Q: What does ML-r2SCAN+rVV10 with HSE06 band edges give for Fe (110) bonded to KCl (001)?
A: The φ$_{Bn}$ is 2.33 eV.

Task: estimate the ML-r2SCAN with HSE06 band edges result for the Co$_{W}$ defect in AgInW$_{2}$O$_{8}$ (silver indium tungstate) (space group P2/c) (remark: further charges may be stable).
Answer: acceptor ionization energy (0/-1) 0.80 eV

Task: estimate the ML model of the study of adsorption in HSE06 (starting from r2SCAN's structures) result for the (101) face of CaScInGa (space group P4mm).
Answer: E$_{ads}$(O) from HSE06 -2.20 eV

Task: estimate the ML-hybrid DFT (HSE06) result for LaCdPSe (space group P-3m1).
Answer: ion-clamped dielectric constant 7.94

Q: What does ML-hybrid DFT (HSE06) give for Mg on Sb's site in ZnSb2O6 (space group P42/mnm) (remark: further charges may be stable)?
A: The acceptor ionization energy (0/-1) is 0.96 eV.

Q: What does ML-HSE06 + spin-orbit coupling give for the CdS$_{0.4375}$Se$_{0.5625}$/In$_{0.25}$Al$_{0.6875}$Ga$_{0.0625}$As$_{0.5625}$Sb$_{0.4375}$ interface, pseudomorphic on GaSb(001) (remark: this method failed a lab check)?
A: The ΔE$_{c}$ (In$_{0.25}$Al$_{0.6875}$Ga$_{0.0625}$As$_{0.5625}$Sb$_{0.4375}$ relative to CdS$_{0.4375}$Se$_{0.5625}$) is 0.85 eV.

Q: What does ML-DFT (r2SCAN) give for amorphous Zr85Mg9Al6 oxide (remark: a learned potential made the glass)?
A: The static dielectric constant ε$_{0}$ is 22.4.

Q: What does ML-r2SCAN+rVV10 give for amorphous La$_{0.7}$Sr$_{0.3}$O$_{x}$N$_{y}$ (N/(N+O) = 0.18) (remark: a learned potential made the glass)?
A: The material density is 5.60 g/cm^3.